{"compound": "amorphous C54Al46 oxide", "method": "ML-r²SCAN+rVV10", "remark": "a learned potential made the glass", "E [GPa]": 68}
{"compound": "amorphous Hf20.9Si15.2O47.3N16.6", "method": "ML-r²SCAN+rVV10", "remark": "a learned potential made the glass", "E [GPa]": 134}